formula, symmetry, system, functional, remark, acceptor ionization energy (-1/0) [eV]
Ba1 O1, "Fm-3m, No. 225", O-site F, ML-r2SCAN with HSE06 band edges, further charges may be stable, 3.81
Ag1 Ga1 Se2, "I-42d, No. 122", antisite Ag on the Ga sublattice, ML-DD-RSH-CAM, further charges may be stable, 0.52
Ga1 S1, "P-6m2, No. 187", S-site Cl, ML-r2SCAN+rVV10 with HSE06 band edges, further charges may be stable, 1.75
Ga1 O12 Ti3 Tl9, "Pm, No. 6", missing O atom, ML-r2SCAN with HSE06 band edges, further charges may be stable, 2.34
Be1 Ga2 Te4, "I-4, No. 82", missing Be atom, ML-HSE, further charges may be stable, 0.24
MoTe2, P63/mmc, V on Mo's site, ML-HSE, further charges may be stable, 0.34
As1 Bi1 Ir2 Ti2, "Pm, No. 6", As-site O, ML-r2SCAN with HSE06 band edges, further charges may be stable, 0.29
Y2Mo4O15, P21/c, F on O's site, ML-r2SCAN with HSE06 band edges, further charges may be stable, 4.82
Ca2 Mn1 N3, "P-1, No. 2", interstitial N, ML-r2SCAN with HSE06 band edges, further charges may be stable, 1.34
ZnGa2TiO6, P63mc, N on O's site, ML-DD-RSH-CAM, further charges may be stable, 2.65
O4 P1 Y1, "P-1, No. 2", antisite P on the Y sublattice, ML-HSE, further charges may be stable, 5.81
Al11O15As, P1, As on Al's site, ML-HSE, further charges may be stable, 3.41
ZrGe4O10, P-1, interstitial O, ML-DD-RSH-CAM, further charges may be stable, 3.91
Co1 Li1 Sb1 Sc1, "F-43m, No. 216", missing Sb atom, ML-HSE, further charges may be stable, 0.59
C14H10S5, P-1, Cl on S's site, ML-r2SCAN+rVV10 with HSE06 band edges, further charges may be stable, 1.88
Dy1 Pt1 Sb1, "F-43m, No. 216", Sb-site Bi, ML-r2SCAN with HSE06 band edges, further charges may be stable; 4f levels left out, 0.74
As1 Si1 Te3, "R-3, No. 148", Te-site N, ML-HSE, further charges may be stable, 0.00
LiScS2, Pmmn, S vacancy, ML-DD-RSH-CAM, further charges may be stable, 3.02
Ge1 O6 Te2, "P21/c, No. 14", O-site F, ML-HSE, further charges may be stable, 4.18
BiInTeO6, P321, Bi on Te's site, ML-HSE, further charges may be stable, 0.32
In1 Sb1 Se2 Te1, "R3m, No. 160", antisite Sb on the In sublattice, ML-HSE, further charges may be stable, 0.73
Mo2 O9 Sb1 Y1, "C2/c, No. 15", O-site N, ML-DD-RSH-CAM, further charges may be stable, 2.30
Ag1 F3 Ge1, "C2/m, No. 12", interstitial F, ML-r2SCAN with HSE06 band edges, further charges may be stable, 1.10
CdZn2S3, Cc, P on S's site, ML-HSE, further charges may be stable, 0.90